Machine-learning estimates, not calculations

According to ML-predicted r²SCAN+rVV10, I4/mcm Hf2Si(001) on Pm-3m SrHg(100) has an ideal work of separation of 2.41 J/m².
At the ML-predicted r²SCAN+rVV10 level, B-terminated W2B (001) (CuAl2 structure) with a CuZn (110) overlayer (remark: this method has passed no lab check, and failed one on pairs that react) shows an ideal work of separation of 2.99 J/m².
According to ML-predicted r²SCAN+rVV10, NbN (110) (rock salt structure) with an Al (111) overlayer (remark: this method has passed no lab check, and failed one on pairs that react) has an ideal work of separation of 3.2 J/m².
At the ML-predicted r²SCAN+rVV10 level, Fddd TiGe2(111) on Cmcm AgCuS(010) (remark: this method failed a lab check: work of separation) shows an ideal work of separation of 1.21 J/m².